Machine-learning estimates, not calculations

Pm-3m CsCl(100) on Im-3 IrAs3(100) by ML-estimated r2SCAN+rVV10 -> ideal work of separation 0.3 J m-2
P63/mmc Lu(0001) on I4/m Ti5Te4(110) by ML-estimated r2SCAN+rVV10 -> ideal work of separation 2 J m-2
Ta2Si(101) (I4/mcm) on a Zr5Si3(10-11) (P6_3/mcm) substrate by ML-estimated r2SCAN+rVV10 -> ideal work of separation 4.2 J m-2
Co(100) (Fm-3m) on a V3Si(100) (Pm-3n) substrate by ML-estimated r2SCAN+rVV10 -> ideal work of separation 4.6 J m-2
FeAl3Si2(110) (Pbcn) on a Si2N2O(010) (Cmc2_1) substrate by ML-estimated r2SCAN+rVV10 (remark: this method failed a lab check: work of separation) -> ideal work of separation 2.5 J m-2
P6/mmm YCu5(11-21) on R3m Sb2TeSe2(0001) by ML-estimated r2SCAN+rVV10 (remark: this method failed a lab check: work of separation) -> ideal work of separation 1.5 J m-2
V3B4(110) (Immm) on a LaRh(010) (Cmcm) substrate by ML-estimated r2SCAN+rVV10 -> ideal work of separation 2.5 J m-2
Pm-3m YPt3(100) on P-6m2 MoP(10-11) by ML-estimated r2SCAN+rVV10 -> ideal work of separation 4 J m-2
Ni3Se2(11-20) (R32) on a ScAl3(110) (Pm-3m) substrate by ML-estimated r2SCAN+rVV10 -> ideal work of separation 3.8 J m-2
Ni2In3(0001) (P-3m1) on an AgCl(100) (Fm-3m) substrate by ML-estimated r2SCAN+rVV10 (remark: this method failed a lab check: work of separation) -> ideal work of separation 1.2 J m-2
Ni3Sn4(20-1) (C2/m) on an Au(110) (Fm-3m) substrate by ML-estimated r2SCAN+rVV10 -> ideal work of separation 2.2 J m-2
La(111) (Fm-3m) on a RbTbS2(10-14) (R-3m) substrate by ML-estimated r2SCAN+rVV10 (remark: this method failed a lab check: work of separation) -> ideal work of separation 1.2 J m-2
TaO2(101) (P4_2/mnm) on an YB2(10-11) (P6/mmm) substrate by ML-estimated r2SCAN+rVV10 -> ideal work of separation 2.7 J m-2
Ga2AsP(100) (P-4m2) [zincblende (110)] on a GaN(11-20) (P6_3mc) substrate by ML-estimated r2SCAN+rVV10 -> ideal work of separation 1.5 J m-2
Fddd TiSi2(001) on I4/mmm VNi3(112) by ML-estimated r2SCAN+rVV10 -> ideal work of separation 5 J m-2
TaNi2(110) (I4/mmm) on a Ru(10-10) (P6_3/mmc) substrate by ML-estimated r2SCAN+rVV10 -> ideal work of separation 5.8 J m-2